{"formula": "Fr2ThBr5Cl", "sg": "I4mm", "xc": "ML-r2SCAN+rVV10", "phonon band center [cm^-1]": 87}
{"formula": "C14 NbCr2", "xc": "ML-DFT (r2SCAN)", "R(633 nm) [%]": 62.7}
{"formula": "ZrCu2In5", "sg": "I4/mmm", "xc": "ML-DFT (r2SCAN)", "mean imaginary part of the interband dielectric function from 800 to 2500 nm": 37.5}
{"formula": "Y5Cu2Si", "sg": "I4/mcm", "xc": "ML-DFT (r2SCAN)", "magnetization M [μB/atom]": 0.034}
{"formula": "hafnium pyroarsenate", "sg": "I-4m2", "xc": "ML-hybrid DFT (HSE06)", "predicted direct band gap [eV]": 5.90}
{"formula": "NaMgMoO4(OH)", "sg": "P1", "xc": "ML-DFT (r2SCAN)", "predicted direct band gap deformation potential ∂Eg,dir/∂ln V [eV]": 0.26}
{"formula": "Ca2GaFe3Co3", "sg": "C2/m", "xc": "ML-DFT (r2SCAN)", "σ_abs/V for a small spherical nanoparticle in water at λ = 700–1350 nm [μm²/μm³]": 5.43}
{"formula": "Y3Er2TiV2Rh", "sg": "R3m", "xc": "ML-DFT (r2SCAN)", "ε2^inter(0.75 eV)": 41.9}
{"formula": "HfZr15Sc4Ta3N26", "sg": "P4/nmm", "xc": "ML-DFT (r2SCAN)", "volume [Å³ per atom]": 11.8}
{"formula": "Fe4BiSbSe9", "sg": "C2/c", "xc": "ML-r2SCAN and r2SCAN+rVV10", "below-bandgap Fresnel reflectance": 0.349}
{"formula": "SrRh2B2", "sg": "I4/mmm", "xc": "ML-DFT (r2SCAN)", "percentage of solar radiation absorbed by an opaque slab [%]": 57.3}
{"formula": "ScAl7As", "sg": "P4/nmm", "xc": "ML-DFT (r2SCAN)", "ε2^inter(1.5 eV)": 52.4}
{"formula": "BaNi5Ga2", "sg": "Immm", "xc": "ML-DFT (r2SCAN)", "ε2^inter(0.75 eV)": 47.5}
{"formula": "MgCdAsF", "sg": "P4/nmm", "xc": "ML-r2SCAN shifted to the HSE06 gap", "E_onset (direct absorption, α = 10/μm) [eV]": 2.49}
{"formula": "KNbO2", "sg": "P63/mmc", "case": "at T = 300 K", "xc": "ML-DFT (r2SCAN)", "lattice thermal conductivity of a polycrystal with 100 nm grains [W m⁻¹ K⁻¹]": 18.9}
{"formula": "Mg2NiPdC", "sg": "P4/mmm", "xc": "ML-DFT (r2SCAN)", "ε2^inter(0.75 eV)": 29.6}
{"formula": "cadmium selenogallate", "sg": "C2221", "case": "at T = 300 K", "xc": "ML-r2SCAN+rVV10", "lattice thermal diffusivity [mm²/s]": 2.66}
{"formula": "C4H8Br2CdO4Pb2", "sg": "P-1", "xc": "ML-r2SCAN+rVV10", "Pugh's ductility index (B/G)": 2.38}
{"formula": "Cu2AsPo3", "sg": "Cmc21", "xc": "ML-DFT (r2SCAN)", "ε2^inter(1 eV)": 16.6}
{"formula": "Li2Pt5Si3", "sg": "C2221", "xc": "ML-DFT (r2SCAN)", "mean imaginary part of the interband dielectric function from 800 to 2500 nm": 38.3}
{"formula": "RbLi2YAs2", "sg": "P-3m1", "xc": "ML-r2SCAN shifted to the HSE06 gap", "predicted absorption threshold measured from the band-gap energy [eV]": 0.723}
{"formula": "Sr5SnS6", "sg": "C2/m", "xc": "ML-r2SCAN and r2SCAN+rVV10", "n": 2.28}
{"formula": "In3FeO6", "sg": "C2221", "xc": "ML-hybrid DFT (HSE06)", "volume [Å³ per atom]": 12.3}
{"formula": "Hf3S4", "sg": "Cmmm", "xc": "ML-DFT (r2SCAN)", "Q_LSP (−ε′/ε″) at 633 nm": 1.33}
{"formula": "Ta2InS2", "sg": "P21/m", "xc": "ML-DFT (r2SCAN)", "lowest unscreened intraband plasma energy over electric-field directions [eV]": 1.56}
{"formula": "Mg6TiO8", "sg": "Fm-3m", "xc": "ML-DFT (r2SCAN)", "Fröhlich electron-phonon coupling parameter for holes": 5.3}
{"formula": "CoIr2Pt", "sg": "I-4m2", "xc": "ML-DFT (r2SCAN)", "ε2^inter(2 eV)": 40.9}
{"formula": "BaBiMn2O5", "sg": "P4/nmm", "xc": "ML-DFT (r2SCAN)", "magnetic ordering temperature in the mean-field approximation [K]": 500}
{"formula": "Sc5NiIn4", "sg": "P4/mmm", "xc": "ML-DFT (r2SCAN)", "Debye temp. [K]": 310}
{"formula": "ordered Cd0.125Mg0.875Se", "sg": "I4/mmm", "xc": "ML-DFT (r2SCAN)", "m*_pol (electron) [m₀]": 0.285}
{"formula": "Ba2Bi4Te9S2", "sg": "P41212", "xc": "ML-hybrid DFT (HSE06)", "refractive index anisotropy (Δn)": 0.583}
{"formula": "CaAgSb", "sg": "Pnma", "xc": "ML-r2SCAN shifted to the HSE06 gap", "RI at 589 nm": 4.67}